Estimates for ideal, clean interfaces

{"compound": "Zr3Te(110) (I-4)/Ru(10-10) (P6_3/mmc) interface", "method": "ML-predicted r2SCAN+rVV10", "W_sep [J m-2]": 5.21}
{"compound": "HfB2(11-20) (P6/mmm)/GeS(001) (Pnma) interface", "method": "ML-predicted r2SCAN+rVV10", "remark": "this method failed a lab check: work of separation", "W_sep [J m-2]": 1.61}
{"compound": "LaZn(110) (Pm-3m)/TiCoSb(110) (F-43m) interface", "method": "ML-predicted r2SCAN+rVV10", "remark": "this method failed a lab check: work of separation", "W_sep [J m-2]": 2.42}
{"compound": "Ti5Si3(0001) (P6_3/mcm)/MgCl2(0001) (P-3m1) interface", "method": "ML-predicted r2SCAN+rVV10", "remark": "this method failed a lab check: work of separation", "W_sep [J m-2]": 0.54}
{"compound": "Cu(110) (Fm-3m)/LaMg3(100) (Fm-3m) interface", "method": "ML-predicted r2SCAN+rVV10", "W_sep [J m-2]": 2.34}
{"compound": "SrPd5(11-21) (P6/mmm)/La2GeI2(0001) (R-3m) interface", "method": "ML-predicted r2SCAN+rVV10", "remark": "this method failed a lab check: work of separation", "W_sep [J m-2]": 0.72}
{"compound": "Ag2O(100) (Pn-3m)/Si2CN4(100) (Aea2) interface", "method": "ML-predicted r2SCAN+rVV10", "W_sep [J m-2]": 1.66}
{"compound": "NbTe2(10-1) (C2/m)/KI(100) (Fm-3m) interface", "method": "ML-predicted r2SCAN+rVV10", "remark": "this method failed a lab check: work of separation", "W_sep [J m-2]": 0.21}
{"compound": "LaGaO3(100) covered by Os(0001)", "method": "ML-predicted r2SCAN+rVV10", "remark": "this method failed a lab check: a work of adhesion's change between two substrates", "W_sep [J m-2]": 1.6}
{"compound": "CsBr(100) (Pm-3m)/SrMg2N2(0001) (P-3m1) interface", "method": "ML-predicted r2SCAN+rVV10", "W_sep [J m-2]": 0.25}
{"compound": "Fm-3m Au(100) on Pm-3m ScAl3(110)", "method": "ML-predicted r2SCAN+rVV10", "W_sep [J m-2]": 3.3}
{"compound": "VB(111) (Cmcm)/ScAl3(110) (Pm-3m) interface", "method": "ML-predicted r2SCAN+rVV10", "W_sep [J m-2]": 3.07}
{"compound": "Pnma SrHfO3(010) on Fd-3m MgAl2O4(100)", "method": "ML-predicted r2SCAN+rVV10", "W_sep [J m-2]": 2.41}
{"compound": "LaTe(100) (Fm-3m)/LiCl(100) (Fm-3m) interface", "method": "ML-predicted r2SCAN+rVV10", "remark": "this method failed a lab check: work of separation", "W_sep [J m-2]": 0.37}
{"compound": "Ag3PS4(100) (Pmn2_1)/HfO2(111) (Fm-3m) interface", "method": "ML-predicted r2SCAN+rVV10", "W_sep [J m-2]": 0.56}
{"compound": "Li2CN2(100) (I4/mmm)/BN(110) (F-43m) interface", "method": "ML-predicted r2SCAN+rVV10", "W_sep [J m-2]": 0.86}
{"compound": "MgPd(100) (Pm-3m)/ZrO2(111) (Fm-3m) interface", "method": "ML-predicted r2SCAN+rVV10", "remark": "this method failed a lab check: work of separation", "W_sep [J m-2]": 1.39}
{"compound": "GaF3(01-12) (R-3c)/ScNbO4(010) (P2/c) interface", "method": "ML-predicted r2SCAN+rVV10", "W_sep [J m-2]": 1.26}
{"compound": "YCu5(10-10) (P6/mmm)/NbB(001) (Cmcm) interface", "method": "ML-predicted r2SCAN+rVV10", "W_sep [J m-2]": 3.51}
{"compound": "P63/mmc PtSb(10-11) on Fm-3m KBr(100)", "method": "ML-predicted r2SCAN+rVV10", "remark": "this method failed a lab check: work of separation", "W_sep [J m-2]": 0.42}
{"compound": "Pnma Pt2Ge3(100) on P63/mmc Ti2InN(10-10)", "method": "ML-predicted r2SCAN+rVV10", "W_sep [J m-2]": 2.17}
{"compound": "Ag(100) (Fm-3m)/Tc(0001) (P6_3/mmc) interface", "method": "ML-predicted r2SCAN+rVV10", "W_sep [J m-2]": 2.99}
{"compound": "Tl(0001) on SrHfO3(001) (orthorhombic perovskite structure)", "method": "ML-predicted r2SCAN+rVV10", "remark": "this method failed a lab check: a work of adhesion's change between two substrates", "W_sep [J m-2]": 0.62}
{"compound": "Nb6C5(11-1) (C2/m)/GaN(10-10) (P6_3mc) interface", "method": "ML-predicted r2SCAN+rVV10", "remark": "this method failed a lab check: work of separation", "W_sep [J m-2]": 3.15}
{"compound": "B(01-12) (R-3m)/SrO2(001) (I4/mmm) interface", "method": "ML-predicted r2SCAN+rVV10", "W_sep [J m-2]": 4.47}
{"compound": "La(111) on TiSi(210) (FeB structure)", "method": "ML-predicted r2SCAN+rVV10", "remark": "this method has passed no lab check, and failed one on pairs that react", "W_sep [J m-2]": 2.33}
{"compound": "Hf-terminated SrHfO3(101) covered by Al(001)", "method": "ML-predicted r2SCAN+rVV10", "remark": "this method failed a lab check: a work of adhesion's change between two substrates", "W_sep [J m-2]": 1.48}
{"compound": "P-3m1 Co2AlSi2(01-11) on Pa-3 CuS2(100)", "method": "ML-predicted r2SCAN+rVV10", "W_sep [J m-2]": 1.53}
{"compound": "SrTl(110) (Pm-3m)/BaSrTi2O6(110) (I4mm) [perovskite (100)] interface", "method": "ML-predicted r2SCAN+rVV10", "remark": "this method failed a lab check: work of separation", "W_sep [J m-2]": 1.69}
{"compound": "Fd-3m Fe3O4(100) on Pnma PdSi(101)", "method": "ML-predicted r2SCAN+rVV10", "W_sep [J m-2]": 1.67}
{"compound": "Ta2GaC(0001) (P6_3/mmc)/NdGa2(0001) (P6/mmm) interface", "method": "ML-predicted r2SCAN+rVV10", "W_sep [J m-2]": 3.67}
{"compound": "Cu3Sn(021) (Pmmn)/RuAl(110) (Pm-3m) interface", "method": "ML-predicted r2SCAN+rVV10", "W_sep [J m-2]": 3.06}